Q: What does ML-r2SCAN+rVV10 give for BL VBrTe3 (remark: this method failed a lab check)?
A: The interfacial work of separation is 0.290 J m⁻².

Q: What does ML-r2SCAN+rVV10 give for BL SnTe (remark: this method failed a lab check)?
A: The interfacial work of separation is 0.387 J m⁻².

Q: What does ML-r2SCAN+rVV10 give for BL Fe3Se4 (remark: this method failed a lab check)?
A: The interfacial work of separation is 0.378 J m⁻².

Task: estimate the ML-r2SCAN+rVV10 result for BL LuOCl (remark: this method failed a lab check).
Answer: interfacial work of separation 0.295 J m⁻²